Here, Fd-3m YMn2.44Pd0.05Zn16.55In2.96 has an ML-estimated a lattice parameter of 7.7 Å.